Estimates, from a fitted model

compound | ML-estimated total thermal conductivity [W/(m K)]
CeSbO2Cl2 | 1.29
ErBa4B3O10 (Cm) | 1.58
erbium chromium phosphide ErCr2P2 | 12.7
iron magnesium titanium oxide Fe1.4Mg0.6TiO4 | 3.02
Fe4HfO8 | 4.89
RbAs0.8Ta0.2F6 | 1.14
GdCdH3O9S2 | 1.41
SrFBaBiS3 | 0.78